Output of a DFT surrogate for materials that may not exist.

Sc₄Pt₂Au [No. 166]
functional: ML-r2SCAN
shear modulus G: 35.2 GPa

CuSnVS₄ [No. 74]
functional: ML-r2SCAN
intrinsic resistivity at 300 K: 101 μΩ cm

aluminum (Al) [No. 223], dilute Ag dopant
functional: ML-r2SCAN
heat of solution with respect to the pure elemental solute: 0.14 eV

Pd₂Pt₅Zn₂ [No. 12], (100) face
functional: ML-r2SCAN
specific surface energy: 1.65 J m⁻²